# Surrogate-model predictions for known or invented materials (not first-principles results)

According to ML-r2SCAN+rVV10, BiH$_{27}$C$_{21}$S$_{2}$O$_{15}$ in #2 has a CBM effective mass of 6.5 m₀. At the ML-DFT-r2SCAN level, Mn$_{2}$As$_{2}$O$_{7}$ in #5 shows a CBM effective mass of 0.42 m₀. At the ML-DFT-r2SCAN level, LaAuSe2 in Ima2 shows a CBM effective mass of 0.37 m₀. According to ML-DFT-r2SCAN, LiSmP4O12 in C2/c has a CBM effective mass of 0.55 m₀. According to ML-r2SCAN+U, MgNiSi$_{2}$O$_{6}$ in #15 has a CBM effective mass of 16.4 m₀. At the ML-r2SCAN+rVV10 level, Na$_{6}$Se$_{2}$I$_{3}$Cl$_{7}$ in #166 shows a CBM effective mass of 0.80 m₀. According to ML-r2SCAN+rVV10, Ce$_{3}$W$_{6}$CSe$_{6}$S$_{26}$ in #4 has a CBM effective mass of 33 m₀. At the ML-r2SCAN+rVV10 level, As$_{7}$BrO$_{7}$F$_{9}$ in #15 shows a CBM effective mass of 10.2 m₀.